Estimated by a model fitted to DFT

surrogate r2SCAN+rVV10 gives Im-3m Mo(100) on Pa-3 PtP2(100) (remark: this method failed a lab check: work of separation) a separation work of 3.72 J/m2.
surrogate r2SCAN+rVV10 predicts that Ir3Ge7(100) grown on GdSb(100) has a separation work of 1.73 J/m2.
surrogate r2SCAN+rVV10 gives MoSi2(001) grown on Bi2O2Te(101) (remark: this method failed a lab check: work of separation) a separation work of 1.11 J/m2.
surrogate r2SCAN+rVV10 predicts that PtSb(10-11) grown on PtS(100) (remark: this method failed a lab check: work of separation) has a separation work of 1.91 J/m2.
surrogate r2SCAN+rVV10 predicts that Ca(001) on YAlO3(100) (orthorhombic perovskite structure) (remark: this method failed a lab check: a work of adhesion's change between two substrates) has an ideal work of separation (W_sep) of 1.22 J/m2.
surrogate r2SCAN+rVV10 predicts that ScB2(11-20) grown on K2S(110) (remark: this method failed a lab check: work of separation) has a separation work of 1.19 J/m2.
surrogate r2SCAN+rVV10 predicts that Ti3O(10-10) grown on HfMo2(111) has a separation work of 4.49 J/m2.
surrogate r2SCAN+rVV10 predicts that Co2B(211) grown on FePd(101) has a separation work of 3.73 J/m2.